Predictions of a model fitted to DFT for real and hypothetical materials (not calculations):

When amorphous Al-W (21 at.% W, balance Al, 2.700 g/cc) is calculated with ML-DFT (r2SCAN) (remark: a learned potential made the glass), the static dielectric constant is 17.7. When amorphous ITZO (In:Zn:Sn = 46:46:8) is calculated with ML-DFT (r2SCAN) (remark: a learned potential made the glass), the static dielectric constant is 14.9. We ran ML-DFT (r2SCAN) on amorphous Zr-doped TiO2 (23 cation % Zr) (remark: a learned potential made the glass) and found that its static dielectric constant is 29.9. We ran ML-DFT (r2SCAN) on amorphous B70Zr16Si14 oxide (remark: a learned potential made the glass) and found that its static dielectric constant is 5.47.